Estimates from a network trained on simulations for possibly hypothetical materials (not calculations)

We ran ML-DFT-r2SCAN on orthorhombic Ca6Hf3Se8S4 (Pbca) (temperature: 300 K) and found that its coherence contribution to lattice thermal conductivity in percent is 24.6.
We ran ML-DFT-r2SCAN on GaCrSbO6 (P42nm) (at 300 K) and found that its coherence contribution to lattice thermal conductivity in percent is 3.3.
We ran ML-DFT-r2SCAN on monoclinic Ca2ZrPbO6 (P2_1/c) (temperature: 300 K) and found that its coherence contribution to lattice thermal conductivity in percent is 16.5.
When triclinic Ba3Sr3Yb2Co2O12 (P-1) (temperature: 300 K) is calculated with ML-DFT-r2SCAN, the coherence contribution to lattice thermal conductivity in percent is 21.7.
When orthorhombic BaYCuSe3 (Pnma) (temperature: 300 K) is calculated with ML-r²SCAN+rVV10, the coherence contribution to lattice thermal conductivity in percent is 8.4.
When ZrNbVO6 (P42nm) (at 300 K) is calculated with ML-r²SCAN+U, the coherence contribution to lattice thermal conductivity in percent is 14.5.
When tetragonal SrBeO2 (I-42d) (temperature: 300 K) is calculated with ML-DFT-r2SCAN, the coherence contribution to lattice thermal conductivity in percent is 7.4.
We ran ML-r²SCAN+U on Na3Ca2BSbHO8 (Fddd) (at 300 K) and found that its coherence contribution to lattice thermal conductivity in percent is 20.0.
We ran ML-DFT-r2SCAN on monoclinic Nd4GaN5 (P2_1) (temperature: 300 K) and found that its coherence contribution to lattice thermal conductivity in percent is 17.0.
When tetragonal FeAuO4 (I4_1md) (temperature: 300 K) is calculated with ML-r²SCAN+U, the coherence contribution to lattice thermal conductivity in percent is 1.9.
We ran ML-r²SCAN+rVV10 on monoclinic Fe2In2S5 (P2/c) (temperature: 300 K) and found that its coherence contribution to lattice thermal conductivity in percent is 17.0.
We ran ML-r²SCAN+rVV10 on LaBiOS2 (P4/nmm) (at 300 K) and found that its coherence contribution to lattice thermal conductivity in percent is 5.9.
When monoclinic Ba2CeSbO6 (C2/m) (temperature: 300 K) is calculated with ML-r²SCAN+U, the coherence contribution to lattice thermal conductivity in percent is 19.8.
When NdOCl (P4/nmm) (at 300 K) is calculated with ML-DFT-r2SCAN, the coherence contribution to lattice thermal conductivity in percent is 2.6.
We ran ML-r²SCAN+rVV10 on monoclinic TlBaSbS4 (P2_1/m) (temperature: 300 K) and found that its coherence contribution to lattice thermal conductivity in percent is 29.6.
We ran ML-r²SCAN+U on MnCO4 (Cmcm) (at 300 K) and found that its coherence contribution to lattice thermal conductivity in percent is 2.5.
When monoclinic USb6P3O19 (P2_1) (temperature: 300 K) is calculated with ML-DFT-r2SCAN, the coherence contribution to lattice thermal conductivity in percent is 37.5.
When TiPdGe (F-43m) (at 300 K) is calculated with ML-DFT-r2SCAN, the coherence contribution to lattice thermal conductivity in percent is 0.4.
When tetragonal Ti2FeNiBi2 (I-42d) (temperature: 300 K) is calculated with ML-DFT-r2SCAN, the coherence contribution to lattice thermal conductivity in percent is 1.6.
When orthorhombic YCaAlS4 (Pmmm) (temperature: 300 K) is calculated with ML-DFT-r2SCAN, the coherence contribution to lattice thermal conductivity in percent is 3.8.
When triclinic BaSc2Se4 (P-1) (temperature: 300 K) is calculated with ML-DFT-r2SCAN, the coherence contribution to lattice thermal conductivity in percent is 10.1.
When Sr6LaAl(BO3)6 (R-3) (at 300 K) is calculated with ML-DFT-r2SCAN, the coherence contribution to lattice thermal conductivity in percent is 20.7.
When RbPrO2 (R-3m) (at 300 K) is calculated with ML-DFT-r2SCAN, the coherence contribution to lattice thermal conductivity in percent is 2.5.
When tetragonal ZnPdO2 (I-42d) (temperature: 300 K) is calculated with ML-DFT-r2SCAN, the coherence contribution to lattice thermal conductivity in percent is 1.3.
When monoclinic TmLa3(BO3)4 (C2/m) (temperature: 300 K) is calculated with ML-DFT-r2SCAN, the coherence contribution to lattice thermal conductivity in percent is 17.4.
When triclinic Gd4Zr3O12 (P-1) (temperature: 300 K) is calculated with ML-DFT-r2SCAN, the coherence contribution to lattice thermal conductivity in percent is 9.6.
When tetragonal Mg4BiAsS (I4mm) (temperature: 300 K) is calculated with ML-r²SCAN+rVV10, the coherence contribution to lattice thermal conductivity in percent is 9.1.
We ran ML-r²SCAN+rVV10 on orthorhombic V3Bi4O5F19 (Cmcm) (temperature: 300 K) and found that its coherence contribution to lattice thermal conductivity in percent is 47.1.
When trigonal MgCd2F6 (P-31m) (temperature: 300 K) is calculated with ML-DFT-r2SCAN, the coherence contribution to lattice thermal conductivity in percent is 9.9.
When monoclinic InMnGaSe3 (Cm) (temperature: 300 K) is calculated with ML-DFT-r2SCAN, the coherence contribution to lattice thermal conductivity in percent is 1.7.
We ran ML-DFT-r2SCAN on rhombohedral Y2ScCoO6 (R3) (temperature: 300 K) and found that its coherence contribution to lattice thermal conductivity in percent is 4.5.
When monoclinic Y2HfO6 (P2_1/c) (temperature: 300 K) is calculated with ML-DFT-r2SCAN, the coherence contribution to lattice thermal conductivity in percent is 8.2.